# Output of a DFT surrogate

4H-SiC covered by amorphous La0.8Ca0.2O1.4; ML-r2SCAN with hybrid band edges (remark: a learned potential made the glass; this method failed a lab check); electron barrier height -0.13 eV